# Machine-learning estimates for possibly hypothetical materials

When the iron(110)–1L-WSSe (Se side down) interface is calculated with ML-r²SCAN+rVV10, the unrelaxed work of separation is 1.2 J/m².